Estimated by a model fitted to DFT

monoclinic Nb6C5(110)/palmierite-type Ba3P2O8(01-15) interface by ML-predicted r²SCAN+rVV10 (remark: this method failed a lab check: work of separation) -> work of separation 1.55 J/m²